Values estimated by a neural network (not simulated directly):

the GaN(10-10)/Ti2Ga3 interface was studied in ML-r2SCAN with HSE06 band edges (remark: this method failed a lab check), where its electron barrier height equals 0.7 eV.

Within ML-r2SCAN meta-GGA, Mg4RbS in Imma is found to have a bulk modulus B of 21 GPa.

the cubic LaTe(100)/cubic ZnSe(110) interface was studied in ML-r2SCAN+rVV10 (remark: this method failed a lab check), where its work of separation (WoS) equals 0.7 J m⁻².

Within ML-r2SCAN with HSE06 band edges, V on Mg's site in Mg2Ta2O7 in C2/m (in the growth that favours it most) (remark: further charges may be stable) is found to have a defect formation energy at mid-gap of -0.2 eV.

Within ML-r2SCAN+rVV10 with HSE06 band edges, Sn(100) on ZnTiO3(10−14) (ilmenite structure) is found to have an electron barrier height of 1.1 eV.

Zr3GeC2 in P63/mmc was studied in ML-r2SCAN+rVV10, where its modulus of rigidity equals 121 GPa.

SrCu5 (10-10) in P6/mmm was studied in an ML model of the study of adsorption in HSE06+D4 (starting from r2SCAN+rVV10's structures), where its O* adsorption energy ΔE_ads (hybrid DFT, HSE06+D4) equals -1.6 eV.

Al2O3-Ta2O5-SiO2 glass (23 mol% SiO2 and 15 mol% Ta2O5, balance Al2O3) was studied in an ML model of a learned potential, where its ρ_mass equals 3.9 g/cm^3.

Within ML-r2SCAN meta-GGA, TiFe15P64 in C2 (remark: without LO-TO splitting) is found to have a highest Γ-point phonon frequency of 516 1/cm.

Within ML-r2SCAN+rVV10, Te61Si34Ge5 glass (remark: a learned potential made the glass) is found to have an elastic modulus (E) of 19 GPa.

Within ML-r2SCAN+rVV10, a Cu(001)/Pt2Si(100) stack (remark: this method failed a lab check) is found to have an interfacial cleavage energy of 3.2 J m⁻².

amorphous Ge30P28Se42 was studied in ML-r2SCAN+rVV10 (remark: a learned potential made the glass), where its mass density ρ_m equals 4.0 g/cm^3.

A dilute Sn solute in Fe in P63/mmc was studied in ML-r2SCAN meta-GGA, where its enthalpy of solution from the pure element equals 0.6 eV.

Within ML-r2SCAN with hybrid band edges, amorphous Ca2Nb2O7 on 4H-SiC (remark: a learned potential made the glass; this method failed a lab check) is found to have a conduction band discontinuity ΔE_c (positive if higher in Ca2Nb2O7) of -0.3 eV.

Within ML-HSE06 hybrid DFT, NaAl2ZnIn5S12 in P31m is found to have a predicted VBM–CBM gap of 2.1 eV.

PbCoSiO4 in Cc was studied in ML-r2SCAN+U, where its electron band mass equals 1.4 m_e.

Within an ML model of the study of a defect (r2SCAN, against HSE06's band edges), the Ag interstitial (Ag_i) in Zn3Mo2O9 in P21/m (remark: further charges may be stable) is found to have a ΔE_f of the defect at midgap under optimal growth conditions for its formation of 1.0 eV.

LiVH12C11O6 in Pmn21 was studied in ML-r2SCAN+rVV10, where its electron band mass equals 16 m_e.

Within ML-r2SCAN with HSE06's shift, Si0.94Ba0.06OxNy glass (N/(N+O) = 0.66) (remark: a learned potential made the glass; this method failed a lab check) is found to have a predicted Tauc gap energy E_T of 4.8 eV.

Ca3GeTe4 in R-3m was studied in ML-QSGW, where its predicted VBM–CBM gap equals 2.7 eV.

La2O3-Al2O3-SiO2 glass (31.5 mol% La2O3 and 26 mol% Al2O3, balance SiO2) was studied in ML-r2SCAN meta-GGA (remark: a learned potential made the glass), where its predicted band gap including tail states equals 4.4 eV.

Within ML-r2SCAN with HSE06 band edges, the Si(111)/ScNi2Ga interface, with interfacial B (remark: this method failed a lab check) is found to have an electron barrier height of 0.4 eV.

The H interstitial (H_i) in Ag2HgGeTe2S2 in C2 was studied in an ML model of the study of a defect (r2SCAN+rVV10, against HSE06's band edges) (remark: further charges may be stable), where its ΔE_f of the defect at midgap under optimal growth conditions for its formation equals 1.0 eV.

Be5Si3Ag2O12 in Pna21 was studied in ML-r2SCAN meta-GGA, where its average linear thermal expansion coefficient at room temperature equals 6 10⁻⁶/K.

C3H8NNaO6S in P21/c was studied in ML-r2SCAN+rVV10, where its bulk modulus B equals 26 GPa.

Within ML-r2SCAN meta-GGA, BaCa2In6O12 in P-6 is found to have an E_form of -2.2 eV/atom.

Within ML-r2SCAN+rVV10 with HSE06 band edges, C15 ScNi2(100) on rhombohedral CaBr2(0001) (remark: this method failed a lab check) is found to have an electron barrier height of 0.9 eV.

Within ML-r2SCAN meta-GGA, EuH2SiO4 (101) in I-42d is found to have a surface energy γ of 0.6 J m⁻².

LiAs3O8 in C2/c was studied in ML-r2SCAN+rVV10, where its predicted VBM–CBM gap equals 2.2 eV.

a CaTi/HfO2 gate stack was studied in ML-r2SCAN meta-GGA (remark: a learned potential made the glass), where its unrelaxed work of separation equals 3.2 J m⁻².

BiPtO4 (01-1) in P-1 was studied in ML-r2SCAN+rVV10, where its surface energy γ equals 1.1 J m⁻².

Within ML-r2SCAN+rVV10, C12H24HgI2O6 in C2/m is found to have an E_form of -0.4 eV/atom.